compound & space group & case & theory & remark & result \\
\hline
Lu$_{0.54}$Nb$_{0.35}$Zr$_{0.11}$O$_{x}$ glass & - & - & ML-r²SCAN+rVV10 & a learned potential made the glass & density 7.16 g/cm³ \\
Fe$_{4}$NiCaO$_{8}$ & C2/m & - & ML-hybrid DFT (HSE06) & - & estimated band gap 2.72 eV \\
Bi$_{4}$Se$_{3}$S$_{3}$ & Pmc2$_{1}$ & F on the Se site (F$_{Se}$), growth conditions most conducive to defect formation & ML-r²SCAN+rVV10 with HSE06 band edges & further charges may be stable & formation energy with Fermi level in mid gap 0.18 eV \\
Ga$_{3}$Sc$_{3}$Sr$_{4}$S$_{2}$F$_{22}$ & C2/m & - & ML-r²SCAN+rVV10, averaged at 300 K & - & mean hole mass 7.5 mₑ \\
I4$_{1}$/amd Sn(110)/Pmc2$_{1}$ AlGaN$_{2}$(110) [wurtzite (10-10)], fit 2 & - & - & ML-r²SCAN+rVV10 & this method failed a lab check & work of separation 1.38 J/m² \\
Li4BeSi2Te3Se4 & C2 & - & ML-hybrid DFT (HSE06) & - & estimated band gap 2.89 eV \\
C$_{7}$H$_{15}$NO$_{10}$Zn & P$\bar{1}$ & - & ML-r²SCAN+rVV10 & - & formation energy -0.80 eV/atom \\
Tl$_{2}$RbCsS$_{2}$ & P$\bar{3}$m1 & - & ML-r²SCAN+rVV10 & - & electron effective mass 0.47 m_e \\
InAs/Ga$_{0.8125}$Al$_{0.1875}$Sb heterojunction (substrate: GaAs$_{0.5}$Sb$_{0.5}$(001)) & - & - & ML-HSE06 with spin–orbit coupling & this method failed a lab check & hole barrier from the first layer into the second -0.62 eV \\
ZnO(10$\bar{1}$0)–VSi$_{2}$ interface & - & - & ML-r²SCAN with HSE06 band edges & this method failed a lab check & electron barrier -0.15 eV \\
La0.5Y0.5LuO3/K0.5Na0.5SbO3 on SrTiO3(001) & - & - & an ML model of a dielectric-dependent hybrid with spin–orbit coupling & this method failed a lab check & hole barrier from the first layer into the second 1.16 eV \\
HfCr$_{2}$InNa$_{2}$Se$_{8}$ & C2 & (20$\bar{1}$) slab & ML-RPBE & - & adsorption energy of H by RPBE -0.01 eV \\
Pd$_{4}$YBa$_{3}$ & Pnma & - & ML-DFT (r2SCAN) & - & shear modulus 15.6 GPa \\
W$_{3}$TiP$_{4}$ & P$\bar{6}$m2 & - & ML-DFT (r2SCAN) & - & formation energy -0.65 eV/atom \\
GaLaO$_{3}$ & R$\bar{3}$ & Ga interstitial (Ga$_{i}$) & ML-DD-RSH-CAM & further charges may be stable & transition level above valence band (+1/0) 5.92 eV \\
W$_{2}$MnTiY$_{2}$O$_{12}$ & P$\bar{1}$ & - & ML-DFT (r2SCAN) & - & formation energy -2.96 eV/atom \\